# A fitted model's guesses (not calculations)

At the ML-HSE06 + SOC level, the Mg0.9375Zn0.0625S/Ge0.75Si0.25 interface, pseudomorphic on GaAs(110) (remark: this method failed a lab check) shows a valence-band edge of Zn0.0625Mg0.9375S above that of Si0.25Ge0.75 of -2.47 eV.
At the ML-HSE06 + SOC level, the Ga0.875In0.125Sb/Al0.1875In0.8125As interface, pseudomorphic on InP(110) (remark: this method failed a lab check) shows a valence-band edge of In0.125Ga0.875Sb above that of In0.8125Al0.1875As of 0.94 eV.
At the ML-HSE06 + SOC level, the Cd0.8125Zn0.1875Se/In0.3125Al0.6875As0.8125Sb0.1875 interface, pseudomorphic on In0.4375Al0.5625As(110) (remark: this method failed a lab check) shows a valence-band edge of Zn0.1875Cd0.8125Se above that of In0.3125Al0.6875As0.8125Sb0.1875 of -0.73 eV.
At the ML-HSE06 + SOC level, the GaP0.5625As0.4375/Al0.3125Ga0.6875As0.8125P0.1875 interface, pseudomorphic on GaAs(001) (remark: this method failed a lab check) shows a valence-band edge of GaAs0.4375P0.5625 above that of Al0.3125Ga0.6875As0.8125P0.1875 of 0.08 eV.
At the ML-HSE06 + SOC level, the AlP0.0625As0.9375/GaP interface, pseudomorphic on GaAs(001) (remark: this method failed a lab check) shows a valence-band edge of AlAs0.9375P0.0625 above that of GaP of -0.32 eV.
At the ML-HSE06 + SOC level, the Ga0.5In0.5P/Zn0.375Mg0.625Se0.875Te0.125 interface, pseudomorphic on In0.96Ga0.04P(001) (remark: this method failed a lab check) shows a valence-band edge of In0.5Ga0.5P above that of Zn0.375Mg0.625Se0.875Te0.125 of 0.77 eV.
According to ML-HSE06 + SOC, the Ga0.5In0.5As/GaP0.375As0.625 interface, pseudomorphic on GaSb(110) (remark: this method failed a lab check) has a valence-band edge of In0.5Ga0.5As above that of GaAs0.625P0.375 of -0.10 eV.
At the ML-HSE06 + SOC level, In0.5625Ga0.4375P/Si0.25Ge0.6875Sn0.0625 on Si0.78125Ge0.21875(110) (remark: this method failed a lab check) shows a valence-band edge of In0.5625Ga0.4375P above that of Si0.25Ge0.6875Sn0.0625 of -0.86 eV.
At the ML-HSE06 + SOC level, GaAs/In0.125Ga0.875As0.875P0.125 on In0.875Al0.125P(001) (remark: this method failed a lab check) shows a valence-band edge of GaAs above that of In0.125Ga0.875As0.875P0.125 of 0.06 eV.
At the ML-HSE06 + SOC level, the In0.25Al0.25Ga0.5As0.75P0.25/Ge interface, pseudomorphic on AlAs(001) (remark: this method failed a lab check) shows a valence-band edge of In0.25Al0.25Ga0.5As0.75P0.25 above that of Ge of -0.77 eV.
At the ML-HSE06 + SOC level, the In0.4375Ga0.5625As0.9375P0.0625/Ga0.5Al0.5P interface, pseudomorphic on In0.375Al0.625As(001) (remark: this method failed a lab check) shows a valence-band edge of In0.4375Ga0.5625As0.9375P0.0625 above that of Al0.5Ga0.5P of 0.37 eV.
At the ML-HSE06 + SOC level, the Si0.375Ge0.5Sn0.125/Si0.6875Ge0.1875Sn0.125 interface, pseudomorphic on Si(001) (remark: this method failed a lab check) shows a valence-band edge of Si0.375Ge0.5Sn0.125 above that of Si0.6875Ge0.1875Sn0.125 of 0.30 eV.
According to ML-HSE06 + SOC, the Hg0.125Zn0.5Mg0.375S0.375Se0.625/GaP0.25As0.75 interface, pseudomorphic on GaAs(001) (remark: this method failed a lab check) has a valence-band edge of Hg0.125Zn0.5Mg0.375S0.375Se0.625 above that of GaAs0.75P0.25 of -1.14 eV.
According to ML-HSE06 + SOC, the In0.125Ga0.875As0.8125P0.1875/GaP0.6875As0.3125 interface, pseudomorphic on InSb(001) (remark: this method failed a lab check) has a valence-band edge of In0.125Ga0.875As0.8125P0.1875 above that of GaAs0.3125P0.6875 of 0.04 eV.
According to ML-HSE06 + SOC, the GaP0.8125As0.1875/GaP0.75As0.25 interface, pseudomorphic on InP(001) (remark: this method failed a lab check) has a valence-band edge of GaAs0.1875P0.8125 above that of GaAs0.25P0.75 of -0.01 eV.
At the ML-HSE06 + SOC level, the In0.1875Al0.0625Ga0.75Sb/Ga0.0625In0.9375P interface, pseudomorphic on InP(001) (remark: this method failed a lab check) shows a valence-band edge of In0.1875Al0.0625Ga0.75Sb above that of In0.9375Ga0.0625P of 1.31 eV.
According to ML-HSE06 + SOC, the Al0.5625In0.4375As/In0.375Al0.625As0.4375P0.5625 interface, pseudomorphic on InP(001) (remark: this method failed a lab check) has a valence-band edge of In0.4375Al0.5625As above that of In0.375Al0.625As0.4375P0.5625 of 0.12 eV.
According to ML-HSE06 + SOC, GaSb/Zn0.8125Cd0.1875Te on Zn0.9375Mg0.0625Te(110) (remark: this method failed a lab check) has a valence-band edge of GaSb above that of Zn0.8125Cd0.1875Te of 0.74 eV.
According to ML-HSE06 + SOC, the Al0.25Ga0.75As0.5P0.5/AlAs interface, pseudomorphic on GaAs(001) (remark: this method failed a lab check) has a valence-band edge of Al0.25Ga0.75As0.5P0.5 above that of AlAs of 0.29 eV.
According to ML-HSE06 + SOC, the In0.5625Al0.1875Ga0.25As/Al0.8125In0.1875As interface, pseudomorphic on InAs0.625P0.375(001) (remark: this method failed a lab check) has a valence-band edge of In0.5625Al0.1875Ga0.25As above that of In0.1875Al0.8125As of 0.18 eV.
At the ML-HSE06 + SOC level, the Cd0.625Zn0.375Se/Al0.4375Ga0.5625As0.5625P0.4375 interface, pseudomorphic on In0.25Ga0.75As(001) (remark: this method failed a lab check) shows a valence-band edge of Zn0.375Cd0.625Se above that of Al0.4375Ga0.5625As0.5625P0.4375 of -0.51 eV.
At the ML-HSE06 + SOC level, the Ga0.875In0.125As/Al0.625Ga0.375As0.4375Sb0.5625 interface, pseudomorphic on InP(001) (remark: this method failed a lab check) shows a valence-band edge of In0.125Ga0.875As above that of Al0.625Ga0.375As0.4375Sb0.5625 of -0.05 eV.
According to ML-HSE06 + SOC, the In0.25Ga0.75As0.625Sb0.375/AlP interface, pseudomorphic on GaSb(001) (remark: this method failed a lab check) has a valence-band edge of In0.25Ga0.75As0.625Sb0.375 above that of AlP of 0.80 eV.
At the ML-HSE06 + SOC level, the InAs/Ga0.8125Al0.1875As interface, pseudomorphic on InAs(110) (remark: this method failed a lab check) shows a valence-band edge of InAs above that of Al0.1875Ga0.8125As of -0.18 eV.
At the ML-HSE06 + SOC level, InAs/MgSe on GaSb(001) (remark: this method failed a lab check) shows a valence-band edge of InAs above that of MgSe of 1.65 eV.
At the ML-HSE06 + SOC level, the In0.25Ga0.75As0.4375P0.5625/GaP interface, pseudomorphic on GaP0.5625Sb0.4375(001) (remark: this method failed a lab check) shows a valence-band edge of In0.25Ga0.75As0.4375P0.5625 above that of GaP of 0.02 eV.
At the ML-HSE06 + SOC level, the Hg0.25Mg0.75Se0.6875Te0.3125/Mg0.1875Cd0.8125Se interface, pseudomorphic on GaSb(110) (remark: this method failed a lab check) shows a valence-band edge of Hg0.25Mg0.75Se0.6875Te0.3125 above that of Cd0.8125Mg0.1875Se of 0.24 eV.
According to ML-HSE06 + SOC, the In0.6875Ga0.3125As0.6875Sb0.3125/In0.625Ga0.375As0.625Sb0.375 interface, pseudomorphic on Al0.4375Ga0.5625Sb(001) (remark: this method failed a lab check) has a valence-band edge of In0.6875Ga0.3125As0.6875Sb0.3125 above that of In0.625Ga0.375As0.625Sb0.375 of -0.03 eV.
According to ML-HSE06 + SOC, Hg0.375Zn0.625S0.3125Se0.6875/MgS0.8125Te0.1875 on InAs0.5P0.5(001) (remark: this method failed a lab check) has a valence-band edge of Hg0.375Zn0.625S0.3125Se0.6875 above that of MgS0.8125Te0.1875 of 0.56 eV.
At the ML-HSE06 + SOC level, the In0.125Al0.0625Ga0.8125As/Ge interface, pseudomorphic on Si(110) (remark: this method failed a lab check) shows a valence-band edge of In0.125Al0.0625Ga0.8125As above that of Ge of -0.54 eV.
According to ML-HSE06 + SOC, the AlAs/GaP0.625As0.375 interface, pseudomorphic on InP(001) (remark: this method failed a lab check) has a valence-band edge of AlAs above that of GaAs0.375P0.625 of -0.45 eV.
At the ML-HSE06 + SOC level, the In0.25Ga0.75As0.25P0.75/Zn0.5625Mg0.4375S0.1875Se0.8125 interface, pseudomorphic on GaAs(001) (remark: this method failed a lab check) shows a valence-band edge of In0.25Ga0.75As0.25P0.75 above that of Zn0.5625Mg0.4375S0.1875Se0.8125 of 1.06 eV.